Predictions of a model fitted to DFT for known or invented materials (not first-principles results)

With ML-r2SCAN+rVV10, we obtain for CaLaPTe (space group R3m, No. 160) (for T = 300 K) a phonon frequency at which cumulative κ_lat reaches 50% of the total of 56.5 cm⁻¹.
Calculations on CaAl2PtO6 (space group P21/c, No. 14) (for T = 300 K) with ML-DFT (r2SCAN) yield a phonon frequency at which cumulative κ_lat reaches 50% of the total of 70.8 cm⁻¹.
With ML-DFT (r2SCAN), we obtain for CaSnSi2O6 (space group Cmcm, No. 63) (for T = 300 K) a phonon frequency at which cumulative κ_lat reaches 50% of the total of 66.4 cm⁻¹.
Calculations on BaSrTa2F14 (space group C222, No. 21) (for T = 300 K) with ML-DFT (r2SCAN) yield a phonon frequency at which cumulative κ_lat reaches 50% of the total of 31.2 cm⁻¹.
With ML-DFT (r2SCAN), we obtain for Y3ZrGa3O11 (space group R3m, No. 160) (for T = 300 K) a phonon frequency at which cumulative κ_lat reaches 50% of the total of 64.9 cm⁻¹.
With ML-DFT (r2SCAN), we obtain for Nd4MnOSe6 (space group P63mc) (at 300 K) a phonon frequency at which cumulative κ_lat reaches 50% of the total of 38.9 cm⁻¹.
With ML-DFT (r2SCAN), we obtain for SrBe2As2 (space group P-3m1) (at 300 K) a phonon frequency at which cumulative κ_lat reaches 50% of the total of 99 cm⁻¹.
Calculations on Au3(CN3)2 (space group P-1, No. 2) (for T = 300 K) with ML-r2SCAN+rVV10 yield a phonon frequency at which cumulative κ_lat reaches 50% of the total of 41.3 cm⁻¹.
With ML-r2SCAN+U+rVV10, we obtain for Al2CaBr8 (space group Pnnm) (at 300 K) a phonon frequency at which cumulative κ_lat reaches 50% of the total of 21.6 cm⁻¹.
Calculations on Sr6La2W3O18 (space group R-3m, No. 166) (for T = 300 K) with ML-DFT (r2SCAN) yield a phonon frequency at which cumulative κ_lat reaches 50% of the total of 51.2 cm⁻¹.
With ML-DFT (r2SCAN), we obtain for Rb2NaPO4 (space group Cmc21, No. 36) (for T = 300 K) a phonon frequency at which cumulative κ_lat reaches 50% of the total of 40.5 cm⁻¹.
With ML-DFT (r2SCAN), we obtain for K10Cu2MoS2O7 (space group P-1, No. 2) (for T = 300 K) a phonon frequency at which cumulative κ_lat reaches 50% of the total of 34.2 cm⁻¹.